Neural-network predictions (not calculations)

With ML-r²SCAN, we obtain for amorphous zirconia with a largely disordered Tc3Zr overlayer (remark: a learned potential made the glass) a unrelaxed work of separation of 3.8 J/m². Calculations on Nb2Ni3Se8 (Pbam) with ML-r2SCAN and HSE06 yield a static permittivity of 15. With ML-r²SCAN, we obtain for the (-111) surface of SrC2O4·H2O (P-1) a surface energy of 0.4 J/m2. Calculations on SrNb9Ir2F33 (P21/m) with ML-HSE yield a predicted band gap of 1.4 eV. Calculations on the Mo5Si2 (001) surface (Pmm2, orthorhombic) with ML-r²SCAN yield a surface energy of 2.6 J/m2. Calculations on amorphous Sc0.7Ga0.3O1.5/1L-MoTe2 with ML-r2SCAN with hybrid band edges (remark: a learned potential made the glass; this method failed a lab check) yield an electron barrier of 1.8 eV. Calculations on a scandium(0001)/Ru-ended ruthenium monosilicide (111) stack with ML-r2SCAN+rVV10 (remark: this method failed a lab check) yield a work of separation of 4.0 J/m². With ML-r2SCAN+rVV10, we obtain for C10H12N2O5 (P2_1, monoclinic) a mean electron mass of 9 m_e. Calculations on LaIr2 on top of zinc sulfide (001) with ML-r2SCAN with HSE06 band edges (remark: this method failed a lab check) yield an electron barrier of 0.9 eV. Calculations on the ordered Sn0.25Si0.75 (112) surface (P-4m2, tetragonal) with ML-r²SCAN yield a surface energy of 1.2 J/m2. Calculations on WHf2Pd2 (C2/m, monoclinic) with ML-r²SCAN yield an energy of formation of -0.4 eV/atom. Calculations on the Ti2NaO (10-11) surface (P6_3/mmc, hexagonal) with ML-r²SCAN yield a work function of 3.1 eV.